Estimated by a model fitted to DFT

With estimated r2SCAN+rVV10, we obtain for a rhombohedral NaInS2(10-11)/rhombohedral MgCN2(11-20) junction a work of separation of 0.43 J/m2. With estimated r2SCAN+rVV10, we obtain for an orthorhombic HfSi2(021)/t-HfO2(100) junction (remark: this method failed a lab check: work of separation) a work of separation of 1.1 J/m2. With estimated r2SCAN+rVV10, we obtain for a cubic MgAu(111)/rhombohedral YOF(01-12) junction (remark: this method failed a lab check: work of separation) a work of separation of 0.95 J/m2. With estimated r2SCAN+rVV10, we obtain for Pm-3m VIr3(111) on Pm-3m TaIr3(111) a work of separation of 6.47 J/m2. With estimated r2SCAN+rVV10, we obtain for P-6m2 TaN(10-10) on I4/mcm SrS2(112) (remark: this method failed a lab check: work of separation) a work of separation of 0.96 J/m2. Calculations on a trigonal Ta2C(0001)/tetragonal CaHCl(001) junction with estimated r2SCAN+rVV10 (remark: this method failed a lab check: work of separation) yield a work of separation of 0.41 J/m2. Calculations on a tetragonal TaRu(101)/tetragonal ZrAl3(101) junction with estimated r2SCAN+rVV10 yield a work of separation of 3.64 J/m2. Calculations on P4/mbm Mo3B2(100) on P63/mmc V2GaC(10-10) with estimated r2SCAN+rVV10 yield a work of separation of 3.27 J/m2. With estimated r2SCAN+rVV10, we obtain for Cmc21 Si2N2O(010) on P212121 As2O5(101) a work of separation of 1.98 J/m2. Calculations on P42/mnm TaO2(101) on Pmmn Cu3Sn(100) with estimated r2SCAN+rVV10 yield a work of separation of 1.88 J/m2. With estimated r2SCAN+rVV10, we obtain for a cubic ScAl3(100)/tetragonal Nb3B2(100) junction a work of separation of 3.76 J/m2. With estimated r2SCAN+rVV10, we obtain for a body-centered cubic V(110)/cubic ScPt3(110) junction a work of separation of 5.32 J/m2. Calculations on P63/mmc YCuO2(11-20) on I4/m Ba2CaWO6(001) with estimated r2SCAN+rVV10 yield a work of separation of 1.61 J/m2. Calculations on a tetragonal Nb5Ge3(110)/orthorhombic NiGe(001) junction with estimated r2SCAN+rVV10 yield a work of separation of 3.22 J/m2. With estimated r2SCAN+rVV10, we obtain for a tetragonal TaRu(101)/PbFCl-type LaSF(001) junction (remark: this method failed a lab check: work of separation) a work of separation of 1.77 J/m2. Calculations on a bct In(110)/cubic ThN(100) junction with estimated r2SCAN+rVV10 yield a work of separation of 1.49 J/m2. Calculations on F-43m ZnS(100) on Pnma CaTiO3(010) with estimated r2SCAN+rVV10 yield a work of separation of 1.24 J/m2. With estimated r2SCAN+rVV10, we obtain for P-6m2 ZrTe(10-10) on Pna21 CdP2(110) (remark: this method failed a lab check: work of separation) a work of separation of 0.41 J/m2. Calculations on an orthorhombic Ag3Sn(100)/cubic GaAs(110) junction with estimated r2SCAN+rVV10 (remark: this method failed a lab check: work of separation) yield a work of separation of 0.9 J/m2. With estimated r2SCAN+rVV10, we obtain for a tetragonal Bi2O2Te(112)/orthorhombic TaVO5(100) junction a work of separation of 0.43 J/m2. With estimated r2SCAN+rVV10, we obtain for P-4m2 CdZnTe2(112) [zincblende (110)] on P-3m1 MgI2(0001) a work of separation of 0.15 J/m2. Calculations on a hexagonal LaGa2(0001)/fcc Cu(100) junction with estimated r2SCAN+rVV10 yield a work of separation of 2.85 J/m2. With estimated r2SCAN+rVV10, we obtain for a rhombohedral KHoS2(0001)/tetragonal BiOI(001) junction a work of separation of 0.24 J/m2. With estimated r2SCAN+rVV10, we obtain for a trigonal Ta2C(01-11)/hexagonal BaNiO3(10-10) junction (remark: this method failed a lab check: work of separation) a work of separation of 3.03 J/m2. Calculations on a Fe2P-type Pd2Si(11-21)/hexagonal Tb(10-10) junction with estimated r2SCAN+rVV10 yield a work of separation of 3.25 J/m2. With estimated r2SCAN+rVV10, we obtain for a B2 NdCd(110)/β-TeO3(01-12) junction (remark: this method failed a lab check: work of separation) a work of separation of 4.89 J/m2. Calculations on a face-centered cubic Rh(111)/cubic Na2Se(111) junction with estimated r2SCAN+rVV10 (remark: this method failed a lab check: work of separation) yield a work of separation of 0.84 J/m2. Calculations on an orthorhombic Ag2GeO3(001)/cubic BaSe(100) junction with estimated r2SCAN+rVV10 yield a work of separation of 1.14 J/m2. Calculations on an antifluorite K2Te(111)/matlockite-type PbBrF(001) junction with estimated r2SCAN+rVV10 yield a work of separation of 0.17 J/m2. Calculations on P6222 TaGe2(10-10) on Fm-3m Au(100) with estimated r2SCAN+rVV10 yield a work of separation of 2.57 J/m2. Calculations on a cubic V3Sb(100)/orthorhombic ZrGe2(010) junction with estimated r2SCAN+rVV10 yield a work of separation of 3.32 J/m2. With estimated r2SCAN+rVV10, we obtain for Fm-3m Co2FeAl(110) on P63/m Nb3Se4(10-10) a work of separation of 1.9 J/m2.